Crystal & Symmetry & Case & Theory & Result \\
\hline
CaTa$_{6}$Mo$_{5}$ & #65 & - & ML-DFT-r2SCAN & E$_{form}$ 0.02 eV per atom \\
Ca2Au2Cd & P4/mbm & (100) surface & ML-DFT-r2SCAN & work function 3.44 eV \\